ML-RPBE predicts that the (10-10) surface of Ba5Cr5O14 (P-3m1) has an adsorption energy of H by RPBE of -0.75 eV. ML-RPBE gives Hf3AlV8(10-1) (No. 8) an adsorption energy of H by RPBE of -0.90 eV. an ML model of the study of adsorption in HSE06 (starting from r2SCAN's structures) gives the (111) surface of Y2FeSi3 (Fmmm) an adsorption energy of O by HSE06 of -1.55 eV. an ML model of the study of adsorption in HSE06+D4 (starting from r2SCAN+rVV10's structures) predicts that Mg2BaZn2Te5(001) (No. 119) has an adsorption energy of S by HSE06+D4 of 0.36 eV. ML-RPBE predicts that the (001) surface of LaY4Pt4 (C2/m) has an adsorption energy of C by RPBE of 3.00 eV. an ML model of the study of adsorption in HSE06+D4 (starting from r2SCAN's structures) gives LaTa3O9(10-1) (No. 11) an adsorption energy of H by HSE06+D4 of 1.23 eV. ML-RPBE predicts that YZr2Ge2(211) (No. 127) has an adsorption energy of OH by RPBE of -2.32 eV. an ML model of the study of adsorption in HSE06+D4 (starting from r2SCAN's structures) gives Fe13Pt3(001) (No. 38) an adsorption energy of O by HSE06+D4 of -0.67 eV. an ML model of the study of adsorption in HSE06+D4 (starting from r2SCAN+rVV10's structures) gives Cu3Os4O12(310) (No. 204) an adsorption energy of H by HSE06+D4 of -1.37 eV. ML-BEEF-vdW, on RPBE's structures predicts that BaZnTeS6(0001) (No. 149) has an adsorption energy of H by BEEF-vdW of 0.15 eV. ML-BEEF-vdW, on RPBE's structures predicts that Ti2MgAl(110) (No. 123) has an adsorption energy of N by BEEF-vdW of -2.44 eV. ML-r2SCAN meta-GGA gives the (0001) surface of Hf2NC (P63/mmc) an adsorption energy of H by r2SCAN of -1.53 eV. an ML model of the study of adsorption in HSE06 (starting from r2SCAN's structures) predicts that the (215) surface of ScMn5Si4 (P4/mmm) has an adsorption energy of CO by HSE06 of -1.95 eV. an ML model of the study of adsorption in HSE06 (starting from r2SCAN's structures) predicts that Ti4NbC4(001) (No. 87) has an adsorption energy of O by HSE06 of -2.41 eV. ML-BEEF-vdW, on RPBE's structures predicts that the (100) surface of MnFe2Ge3 (Cmmm) has an adsorption energy of CO by BEEF-vdW of -1.46 eV. an ML model of the study of adsorption in HSE06+D4 (starting from r2SCAN's structures) predicts that Sr3Mo2S7(114) (No. 139) has an adsorption energy of H by HSE06+D4 of -0.21 eV.